{"compound": "YPtZn4", "space_group": "P6/mmm", "method": "ML-r2SCAN meta-GGA", "imaginary part of the interband dielectric function at 3 eV": 8.4}